Neural-network predictions for possibly hypothetical materials

Formula, Space group, Case, Theory, Remark, Result
BaYBi2, P4/mmm, (110) surface, ML-DFT-r2SCAN, -, surface energy 0.35 J/m²
ZnAlAsTe, R3m, "As vacancy defect (VAs), in the growth that favours it most", ML-r²SCAN with HSE06 band edges, further charges may be stable, E_form (EF at midgap) 3.10 eV
SrLaPt8B2, P6/mmm, (10-11) surface, "ML-BEEF-vdW, on RPBE's structures", -, BEEF-vdW hydrogen adsorption energy E_ads -0.57 eV
Ca₈CoB₈Rh₇N₈, Cmmm, -, ML-DFT-r2SCAN, -, electron-phonon resistivity at 300 K 30.8 μΩ-cm
MgV8, I4/mmm, -, ML-DFT-r2SCAN, -, shear modulus of elasticity 44.9 GPa
Tl₉InHf₃S₁₂ (100), Pm, -, ML-DFT-r2SCAN, -, surface energy 0.15 J/m²
Y₃Si₈BiO₂₂, P3, Bi-on-Si antisite (BiSi), ML-DD-RSH-CAM, further charges may be stable, acceptor level (0/-) above Ev 3.10 eV
La₂GeWO₈, I4̄, -, ML-DFT-r2SCAN, -, mh* 5.4 mₑ
BaSi₂S₅ (011̄2), R3̄c, -, ML-RPBE, -, DFT-RPBE OH adsorption energy 0.95 eV
Sr2RuRh3Si4, P-4m2, -, ML-DFT-r2SCAN, -, plasma frequency ωp 3.87 eV
"P4mm PbTiO3(100) on I-4 Cu2ZnSnS4(001), fit 2", -, -, ML-r²SCAN+rVV10, this method failed a lab check, work of separation per unit area 1.21 J/m²
"Si(110) covered by Sc₅Pb₃, with segregated In", -, -, ML-r²SCAN with HSE06 band edges, this method failed a lab check, Schottky barrier to the conduction band 0.31 eV
InZrRuO6, P42nm, -, ML-r²SCAN+U, without LO-TO splitting, ω_max(Γ) 770 1/cm
BeIn2GeN4, I-4, -, ML-DFT-HSE06, -, optical dielectric constant 5.85
TaZrN, P4/nmm, -, ML-revTPSS, -, formation energy -1.23 eV atom⁻¹
GaBe₃ (022̄1), R3̄m, -, ML-r²SCAN+rVV10, -, surface energy 1.50 J/m²